Approximate values from a learned model for real and hypothetical materials:

MnIn2Bi in P4/mmm
functional: ML-r2SCAN+rVV10
elastic constant C$_{33}$: 69 GPa

Cu$_{10}$In$_{3}$ in R-3
functional: ML-r2SCAN meta-GGA
elastic constant C$_{33}$: 201 GPa

Rb4CoIr3Br2O9 in R-3m
functional: ML-r2SCAN+rVV10
elastic constant C$_{33}$: 79 GPa

Ba$_{2}$NSnSr in P4/mmm
functional: ML-r2SCAN+rVV10
elastic constant C$_{33}$: 80 GPa

Cl$_{4}$Sc$_{5}$Te in Immm
functional: ML-r2SCAN meta-GGA
elastic constant C$_{33}$: 92 GPa

Hf4Sc3Ti6C2S11 in Cm
functional: ML-r2SCAN meta-GGA
elastic constant C$_{33}$: 232 GPa

Cu$_{4}$La$_{3}$O$_{2}$Ta$_{4}$ in I4/mmm
functional: ML-r2SCAN meta-GGA
elastic constant C$_{33}$: 155 GPa

HfSc16Ga32Cu7PdPt7 in P-6m2
functional: ML-r2SCAN meta-GGA
elastic constant C$_{33}$: 179 GPa